Neural-network predictions for possibly hypothetical materials.

ML-r2SCAN gives amorphous scandium silicon oxide (Si/(Sc+Si) = 0.15) (remark: a learned potential made the glass) an energy of formation (E_form) of -3.46 eV per atom.